# Machine-learning estimates for known or invented materials

| Formula | Space group | System | Functional | Remark | Result |
|---|---|---|---|---|---|
| crystalline W₃Al/a-ZrO₂ interface | - | - | ML-r2SCAN meta-GGA | a learned potential made the glass | unrelaxed work of separation 3.10 J/m² |
| Ga4Si3Se9S | C2/c | interstitial Co | an ML model of the study of a defect (r2SCAN+rVV10, against HSE06's band edges) | further charges may be stable | defect's formation energy in mid-gap, under the growth that favours it 1.46 eV |